# Learned estimates of DFT results (not first-principles results)

Q: What does ML-DFT (r2SCAN) give for amorphous silicon yttrium tantalum oxynitride (Si0.64Y0.22Ta0.14O1.193N0.511) (remark: a learned potential made the glass)?
A: The ΔE_form is -2.5 eV atom⁻¹.

Q: What does ML-r²SCAN+D3 give for a-S0.28Sb0.25Te0.23Ge0.13Se0.11 (remark: a learned potential made the glass)?
A: The ΔE_form is -0.1 eV atom⁻¹.

Q: What does ML-DFT (r2SCAN) give for amorphous silicon lanthanum titanium oxynitride (Si0.49La0.42Ti0.09O1.09N0.467) (remark: a learned potential made the glass)?
A: The ΔE_form is -2.7 eV atom⁻¹.

Q: What does ML-r²SCAN+D3 give for a-S0.5V0.28Ge0.22 (remark: a learned potential made the glass)?
A: The ΔE_form is -0.8 eV atom⁻¹.

Q: What does ML-r²SCAN+D3 give for a-Se0.57Ge0.17As0.14Te0.12 (remark: a learned potential made the glass)?
A: The ΔE_form is -0.1 eV atom⁻¹.

Q: What does ML-r²SCAN+D3 give for a-Se0.57As0.17Si0.17Ga0.09 (remark: a learned potential made the glass)?
A: The ΔE_form is -0.3 eV atom⁻¹.

Task: estimate the ML-r²SCAN+D3 result for a-Te0.43Se0.35As0.13Sb0.09 (remark: a learned potential made the glass).
Answer: ΔE_form 0.0 eV atom⁻¹

Task: estimate the ML-DFT (r2SCAN) result for amorphous Ga2O3-MgO-Al2O3-Ta2O5 (25.6 mol% Ga2O3, 15.8 mol% Al2O3 and 9 mol% Ta2O5, balance MgO) (remark: a learned potential made the glass).
Answer: ΔE_form -2.7 eV atom⁻¹

Q: What does ML-DFT (r2SCAN) give for amorphous silicon strontium oxynitride (Si0.88Sr0.12O1.438N0.295) (remark: a learned potential made the glass)?
A: The ΔE_form is -2.6 eV atom⁻¹.

Q: What does ML-DFT (r2SCAN) give for a-Si0.45La0.42Sc0.13O1.72 (remark: a learned potential made the glass)?
A: The ΔE_form is -3.4 eV atom⁻¹.

Task: estimate the ML-r²SCAN+D3 result for a-Sb0.59S0.22As0.19 (remark: a learned potential made the glass).
Answer: ΔE_form 0.0 eV atom⁻¹

Task: estimate the ML-r²SCAN+D3 result for amorphous Ge18Sb44Te38 (remark: a learned potential made the glass).
Answer: ΔE_form 0.0 eV atom⁻¹

Task: estimate the ML-DFT (r2SCAN) result for amorphous Si76Ta18Al6 oxynitride with 30% N (remark: a learned potential made the glass).
Answer: ΔE_form -2.3 eV atom⁻¹

Q: What does ML-r²SCAN+D3 give for a-Se0.78Si0.16Ge0.06 (remark: a learned potential made the glass)?
A: The ΔE_form is -0.2 eV atom⁻¹.

Q: What does ML-DFT (r2SCAN) give for amorphous silicon tantalum oxynitride (Si0.89Ta0.11O1.761N0.196) (remark: a learned potential made the glass)?
A: The ΔE_form is -2.7 eV atom⁻¹.

Q: What does ML-r²SCAN+D3 give for a-Si0.52Se0.32Sb0.09S0.07 (remark: a learned potential made the glass)?
A: The ΔE_form is -0.2 eV atom⁻¹.